Estimated by a model fitted to DFT

Within ML-estimated HSE06, tellurium replacing oxygen adjacent to a native oxygen interstitial in ordered Hf₀.₅Zr₀.₅O₂ [Pc] (chemically ordered alloy) is found to have an E_bind (Fermi energy at the conduction band edge, positive if bound) of 0.57 eV.
Iron replacing hafnium adjacent to interstitial copper in monoclinic hafnium dioxide was studied in ML-HSE06, where its E_bind ((Fe_Hf–Cuᵢ)′′′ from Fe_Hf′′ + Cuᵢ′, positive if bound) equals 0.23 eV.